Machine-learning estimates, not calculations

formula; space group; case; method; remark; result
4H-silicon carbide; -; Sn_C-Co_i pair; surrogate HSE06; -; binding energy of the complex for Sn_C (q = 0) + Co_i (q = 0) → (Sn_C-Co_i) (q = 0) (isolated defects minus complex) 0.36 eV
bixbyite scandium oxide; -; Br interstitial migration, -1 charge state; ML-estimated r2SCAN; -; migration barrier 1.71 eV
HZO; Pc; La_Hf-Ta_Zr pair, long-range-ordered alloy; ML-HSE06; shallow levels aren't counted; charge-state transition level (+2/+1) referenced to the VBM 0.47 eV
theta-Al2O3; C2/m; Be on Al's site next to Nb on Al's site; ML-predicted HSE06; shallow levels aren't counted; charge-state transition level (+1/0) referenced to the VBM 3.74 eV
zirconium silicate; I4_1/amd; Ga_Zr-I_O pair; ML-estimated HSE06; shallow levels aren't counted; charge-state transition level (+1/0) referenced to the VBM 0.93 eV
2H-molybdenum disulfide; P6_3/mmc; Be_Mo-Lu_Mo pair; ML-predicted HSE06; shallow levels aren't counted; charge-state transition level (-1/-2) referenced to the VBM 0.89 eV
beta-gallium oxide; C2/m; C_O-Sr_Ga pair; estimated HSE06; shallow levels aren't counted; charge-state transition level (+1/0) referenced to the VBM 2.94 eV
Y3Al5O12; Ia-3d; Ta migration by the interstitial mechanism, garnet, charge +1; ML-estimated r2SCAN; -; migration barrier 1.25 eV
zinc-blende ZnTe; -; N_Te-Ti_Zn pair; estimated HSE06; -; binding energy of the complex for N_Te (q = -1) + Ti_Zn (q = +1) → (N_Te-Ti_Zn) (q = 0) (isolated defects minus complex) 0.7 eV
zinc-blende boron nitride; -; Co interstitial migration, +1 charge state; surrogate r2SCAN; -; migration barrier 1.76 eV
o-hafnium oxide; Pca2_1; Cd_Hf-Vac_O pair; surrogate HSE06; -; binding energy of the complex for neutral defects (isolated defects minus complex) 7.12 eV
GaN; P63mc; Nb migration by the interstitial mechanism, wurtzite, charge +1; ML-estimated r2SCAN; -; migration barrier 1.51 eV
diamond cubic Si; Fd-3m; Bi on Si's site next to interstitial Li; surrogate HSE06; -; binding energy of the complex for neutral defects (isolated defects minus complex) 0.18 eV
quartz (silica); P3_221; Ca_Si-Sc_Si pair; estimated HSE06; shallow levels aren't counted; charge-state transition level (-1/-2) referenced to the VBM 3.8 eV
fcc iridium; -; migration of the Pd_Ir–Vac_Ir pair; surrogate r2SCAN; -; migration barrier 2.48 eV
IGZO; P2/m; Hf_Ga-Lu_In pair, long-range-ordered alloy; ML-estimated HSE06; -; binding energy of the complex for neutral defects (isolated defects minus complex) 0.13 eV
rutile (titanium dioxide); -; As_Ti-Te_O pair; ML-HSE06; shallow levels aren't counted; charge-state transition level (+7/+5) referenced to the VBM 0.7 eV
bixbyite In2O3; Ia-3; interstitial C next to interstitial Co; ML-predicted HSE06; shallow levels aren't counted; charge-state transition level (+1/0) referenced to the VBM 2.56 eV
zinc-blende gallium arsenide; F-43m; Mn_Ga-Vac_Ga pair; ML-predicted HSE06; -; binding energy of the complex for Fermi energy at the valence band edge (isolated defects minus complex) 0.35 eV
bulk 2H-tungsten diselenide; -; Pd interstitial migration, neutral; estimated HSE06; -; migration barrier 1.04 eV
Si3N4; P63/m; Zr migration by the interstitial mechanism, β-phase, charge +1; ML-estimated r2SCAN; -; migration barrier 1.03 eV
CuAu-I ordered InGaAs2; P-4m2; Cl on As's site next to N on As's site, an ordered alloy; surrogate HSE06; -; binding energy of the complex for Cl_As (q = +2) + N_As (q = 0) → (Cl_As-N_As) (q = +2) (isolated defects minus complex) 0.15 eV
cubic Y2O3; Ia-3; Ga on Y's site next to La on Y's site; surrogate HSE06; shallow levels aren't counted; charge-state transition level (0/-2) referenced to the VBM 5.05 eV
2H-aluminum nitride; -; P_Al-Sn_Al pair; ML-estimated HSE06; -; binding energy of the complex for P_Al (q = 0) + Sn_Al (q = -1) → (P_Al-Sn_Al) (q = -1) (isolated defects minus complex) 1.2 eV
diamond-cubic germanium; -; Fe_i-O_i pair; ML-estimated HSE06; shallow levels aren't counted; charge-state transition level (+1/0) referenced to the VBM 0.49 eV
rutile SnO2; P42/mnm; Se on O's site next to interstitial Cl; ML-predicted HSE06; shallow levels aren't counted; charge-state transition level (+3/+1) referenced to the VBM 0.76 eV
wurtzite zinc oxide; -; Ru interstitial migration, +2 charge state; ML-predicted HSE06; -; migration barrier 1.4 eV
cubic indium phosphide; F-43m; P_In-Fe_i pair; ML-HSE06; -; binding energy of the complex for P_In (q = +1) + Fe_i (q = 0) → (P_In-Fe_i) (q = +1) (isolated defects minus complex) 0.79 eV
zinc-blende SiGe; -; Hf_Si-Sc_Ge pair, long-range-ordered alloy; estimated HSE06; shallow levels aren't counted; charge-state transition level (0/-1) referenced to the VBM 0.17 eV
rhombohedral lanthanum aluminate; -; Cu_Al-Na_Al pair; estimated HSE06; shallow levels aren't counted; charge-state transition level (0/-1) under the CBM 4.33 eV
zinc-blende aluminum arsenide; -; S interstitial migration, neutral; ML-HSE06; -; migration barrier 1.16 eV
magnesium oxide; Fm-3m; Ga_Mg-N_i pair; ML-HSE06; -; binding energy of the complex for Ga_Mg (q = 0) + N_i (q = -1) → (Ga_Mg-N_i) (q = -1) (isolated defects minus complex) 0.88 eV